| compound | space group | functional | formation energy [eV per atom] |
|---|---|---|---|
| SnZnLa2 | P2_1/m | ML-DFT-r2SCAN | -0.6 |